Machine-learning estimates, not calculations

formula  method  remark  work of separation W<sub>sep</sub> [J/m²]
P-62m TaN(10-10) on Fddd TiGe2(010)  estimated r2SCAN+rVV10  -  2.97
cubic SiGe(110)/tetragonal CuAlSe<sub>2</sub>(103) interface  estimated r2SCAN+rVV10  -  1.43
rutile-type RuO<sub>2</sub>(100)/cubic CoAl(110) interface  estimated r2SCAN+rVV10  -  3.26
Fm-3m Au(100) on I41/amd Sn(100)  estimated r2SCAN+rVV10  -  1.87
monoclinic ScTaO<sub>4</sub>(110)/monoclinic ScNbO<sub>4</sub>(110) interface  estimated r2SCAN+rVV10  -  1.96
Fm-3m Ir(110) on R-3m CuAlO2(11-20)  estimated r2SCAN+rVV10  this method failed a lab check: work of separation  2.28
trigonal SnSe<sub>2</sub>(0001)/hexagonal BaAgP(0001) interface  estimated r2SCAN+rVV10  -  0.77
A15 Nb<sub>3</sub>Au(111)/monoclinic YTaO<sub>4</sub>(001) interface  estimated r2SCAN+rVV10  this method failed a lab check: work of separation  1.89
rhombohedral YOF(0001)/tetragonal ZnCN<sub>2</sub>(110) interface  estimated r2SCAN+rVV10  -  0.49
tetragonal AlInAs<sub>2</sub>(001) [zincblende (100)]/cubic Mg<sub>2</sub>Sn(111) interface  estimated r2SCAN+rVV10  -  1
fluorite-type PtIn<sub>2</sub>(111)/B2 ThTe(110) interface  estimated r2SCAN+rVV10  -  1.56
face-centered cubic Rh(100)/CaCu5-type ThIr<sub>5</sub>(0001) interface  estimated r2SCAN+rVV10  -  5.31
orthorhombic ZrSi(010)/CaF2-type NiSi<sub>2</sub>(110) interface  estimated r2SCAN+rVV10  -  2.36
face-centered cubic Pt(100)/orthorhombic perovskite YScO<sub>3</sub>(001) interface  estimated r2SCAN+rVV10  this method failed a lab check: work of separation  1.98
cubic CdSe(110)/pyrite-type PtAs<sub>2</sub>(100) interface  estimated r2SCAN+rVV10  -  0.69
Ag(001) on BeO(11−20) (wurtzite structure)  estimated r2SCAN+rVV10  this method failed a lab check: a work of adhesion's change between two substrates  0.53
hexagonal Be(0001)/monoclinic NbSb<sub>2</sub>(001) interface  estimated r2SCAN+rVV10  -  2.7
Pnma ZrGe(010) on I4/mmm Sr4P2O(110)  estimated r2SCAN+rVV10  this method failed a lab check: work of separation  1.49
AgMg(110) on HfSi2(101) (C49 structure)  estimated r2SCAN+rVV10  this method has passed no lab check, and failed one on pairs that react  2.02
tetragonal TiSb<sub>2</sub>(112)/hexagonal Ti<sub>2</sub>AlC(0001) interface  estimated r2SCAN+rVV10  -  3.37
Pnnm CrB4(001) on C2/m Nb6C5(11-1)  estimated r2SCAN+rVV10  -  3.88
hexagonal Ru(10-10)/orthorhombic HfSi(210) interface  estimated r2SCAN+rVV10  -  4.27
monoclinic ZrS<sub>3</sub>(001)/orthorhombic RuSb<sub>2</sub>(010) interface  estimated r2SCAN+rVV10  -  0.29
rhombohedral Sb(0001)/body-centered cubic W(110) interface  estimated r2SCAN+rVV10  -  1.89
bcc Cr(110)/defect chalcopyrite ZnIn<sub>2</sub>Te<sub>4</sub>(100) interface  estimated r2SCAN+rVV10  this method failed a lab check: work of separation  1.4
tetragonal FeF<sub>2</sub>(101)/tetragonal BaWO<sub>4</sub>(101) interface  estimated r2SCAN+rVV10  -  0.65
face-centered cubic Pt(111)/cubic AgCl(100) interface  estimated r2SCAN+rVV10  this method failed a lab check: work of separation  1.34
tetragonal HgI<sub>2</sub>(001)/SiC(110) (F-43m) interface  estimated r2SCAN+rVV10  -  0.62
trigonal Ti<sub>3</sub>O(10-10)/trigonal Li<sub>2</sub>ZrF<sub>6</sub>(10-10) interface  estimated r2SCAN+rVV10  this method failed a lab check: work of separation  1.16
tetragonal SrGa<sub>4</sub>(101)/Cu3Au-type HfIr<sub>3</sub>(100) interface  estimated r2SCAN+rVV10  -  4.28
tetragonal Pt<sub>2</sub>Si(100)/trigonal CaZn<sub>2</sub>P<sub>2</sub>(10-11) interface  estimated r2SCAN+rVV10  this method failed a lab check: work of separation  1.58
cubic CoGa(110)/rhombohedral perovskite LaCuO<sub>3</sub>(01-12) interface  estimated r2SCAN+rVV10  -  3.07